Estimated by a model fitted to DFT

With ML-HSE06, we obtain for a carbon-on-silicon antisite next to a manganese interstitial defect in zinc-blende SiC a complex binding energy (Fermi level in the middle of the gap, > 0 is attractive) of 1.9 eV. Calculations on substitutional molybdenum on the hafnium site next to substitutional tantalum on the hafnium site in o-HfO$_{2}$ (Pca2$_{1}$, orthorhombic) with ML-predicted HSE06 (remark: shallow levels aren't counted) yield a transition level ε(3+/2+) measured from the VBM of 2.64 eV.